{"compound": "Ta3AlC2(0001) [P63/mmc] contact on RbLaS2(10-14) [R-3m]", "method": "ML-r²SCAN+rVV10 with HSE06 band edges", "remark": "this method failed a lab check", "n-SBH [eV]": 0.34}
{"compound": "Pm-3n Nb3Sn(110) on C2/c BeP2(110)", "method": "ML-r²SCAN+rVV10 with HSE06 band edges", "remark": "this method failed a lab check", "n-SBH [eV]": 0.70}
{"compound": "Pm-3m PrHg(111) on Ia-3 Lu2O3(100), fit 3", "method": "ML-r²SCAN+rVV10 with HSE06 band edges", "remark": "this method failed a lab check; 4f levels left out", "n-SBH [eV]": 0.99}
{"compound": "Zr(10-10) [P63/mmc] contact on PbTiO3(100) [P4mm]", "method": "ML-r²SCAN+rVV10 with HSE06 band edges", "remark": "this method failed a lab check", "n-SBH [eV]": 0.21}
{"compound": "RhTe(10-10) [P63/mmc] contact on In2O3(100) [Ia-3]", "method": "ML-r²SCAN+rVV10 with HSE06 band edges", "remark": "this method failed a lab check", "n-SBH [eV]": -0.11}
{"compound": "I41/amd Zr9S2(001) on Pnma CuSbS2(001)", "method": "ML-r²SCAN+rVV10 with HSE06 band edges", "remark": "this method failed a lab check", "n-SBH [eV]": 0.73}
{"compound": "Pb(100) [Fm-3m] contact on SnSe(100) [Pnma]", "method": "ML-r²SCAN+rVV10 with HSE06 band edges", "remark": "this method failed a lab check", "n-SBH [eV]": 0.27}
{"compound": "CoB(210) [Pnma] contact on YOF(0001) [R-3m]", "method": "ML-r²SCAN+rVV10 with HSE06 band edges", "remark": "this method failed a lab check", "n-SBH [eV]": 3.49}
{"compound": "I41/amd Sn(110) on Fm-3m CaSe(100)", "method": "ML-r²SCAN+rVV10 with HSE06 band edges", "remark": "this method failed a lab check", "n-SBH [eV]": 1.52}
{"compound": "Nb3Pt(110) [Pm-3n] contact on YAlO3(100) [Pnma]", "method": "ML-r²SCAN+rVV10 with HSE06 band edges", "remark": "this method failed a lab check", "n-SBH [eV]": 2.69}
{"compound": "P63/mmc La(0001) on I41/a SrMoO4(101)", "method": "ML-r²SCAN+rVV10 with HSE06 band edges", "remark": "this method failed a lab check", "n-SBH [eV]": 0.36}
{"compound": "Ga(100) [Cmce] contact on BN(0001) [P63/mmc]", "method": "ML-r²SCAN+rVV10 with HSE06 band edges", "remark": "this method failed a lab check", "n-SBH [eV]": 2.91}